Surrogate-model predictions

When an extra Cl atom between lattice sites adjacent to Li occupying one Ga site in zinc-blende GaAs is calculated with estimated HSE06 (remark: shallow levels aren't counted), the +1/0 level relative to the VBM is 0.07 eV.
When a single As atom replacing O with substitutional Fe on the Si site as its nearest neighbour in zircon-type ZrSiO4 is calculated with surrogate HSE06 (remark: shallow levels aren't counted), the +2/+1 charge-state transition energy above the VBM is 2.07 eV.
We ran ML-predicted HSE06 on the first-neighbour pair formed by the Sn-on-Al substitution and one Zr atom in place of a host Al atom in theta-Al2O3 (remark: shallow levels aren't counted) and found that its transition level above valence band (-1/-2) is 6.15 eV.
We ran ML-predicted HSE06 on Ca on Y's site next to interstitial Be in cubic Y2O3 (Ia-3) (remark: shallow levels aren't counted) and found that its ε(+1/-1) above the valence band maximum is 4.73 eV.
We ran ML-predicted HSE06 on B on Al's site next to Ca on La's site in rhombohedral LaAlO3 (remark: shallow levels aren't counted) and found that its transition level above valence band (+2/+1) is 0.18 eV.
We ran estimated HSE06 on a complex of Cu replacing a C atom and F in place of one C atom in 4H-SiC (remark: shallow levels aren't counted) and found that its transition level above valence band (+2/+1) is 0.83 eV.
When a S_O substitution next to Sr on the Hf site in Hf0.5Zr0.5O2 in hafnia's polar orthorhombic form, with Hf and Zr in alternate (001) planes is calculated with ML-HSE06 (remark: shallow levels aren't counted), the ε(-2/-3) above the valence band maximum is 5.58 eV.
We ran surrogate HSE06 on one Ca atom in place of a host Zn atom next to one Ag atom in place of a host Zn atom in wurtzite ZnO (remark: shallow levels aren't counted) and found that its 0/-1 thermodynamic level (from VBM) is 1.2 eV.